Estimates, from a fitted model

For each compound: ML-estimated static dielectric constant; ML-estimated Young's modulus [gigapascals]
Zr2SeN2 is 21.9, 200
DyTiNbO6 is 27.0, 183
Ti₀.₂₅Ge₀.₂₅Hf₀.₂₅Pd₀.₀₅Pt₀.₂O₂ is 18.6, 206
BaSn(CeO3)3 is 21.4, 169
LaHSO₅ is 9.6, 84
Li₃SbB₀.₀₅₅₅Y₀.₀₀₃₅O₄.₀₈₉ is 10.7, 136
KAsSe3 [P4mm] is 11.4, 19.9
BeGePb2O4 is 21.1, 76
Mn₂EuTeSe₂ is 13.8, 52
Lu₂ZnO₄ is 12.6, 174
Li₃.₁₂As₀.₁₅P₀.₈₅O₄ is 6.0, 101
Sm₆H₆C₁₀O₁₇ is 9.5, 73
Mg₂NiCl₂O₂ is 6.8, 86
RbCoF₄ [No. 120] is 6.7, 57
HO₂Ho is 13.8, 137
YTiNbO₆ is 25.2, 181
K2LiZn2H5C4O14 is 6.6, 51
MgFeBi₄O₈ is 32.7, 97
EuGd₂PbO₅ is 28.1, 128
Ba₁.₉₂Nd₀.₀₄Ce₀.₀₄Mg₀.₈Co₀.₂Ge₂O₇ is 9.5, 95
Fe₃(CrO₄)₂(OH)₅·2H₂O is 9.2, 62
Ir₂O₇ is 14.2, 140
CsPrNb₂O₇ is 69, 128
Bi₄P₂O₁₁ is 32.7, 98
DySc₂In₂CoO₉ is 18.1, 193
Sc₀.₁₄B₀.₈₆N is 10.1, 270
SrCeScBr₂O₉ is 11.9, 77
Sr₃CaHf₂Ti₆O₂₀ is 89, 207
InCl₃ (indium(III) chloride) is 6.4, 20.0
Ba2ZnTeO6 is 16.4, 149
Cs₀.₉₅Rb₀.₀₅Cl is 6.9, 23.3
MnIn₂BeO₆ is 20.7, 214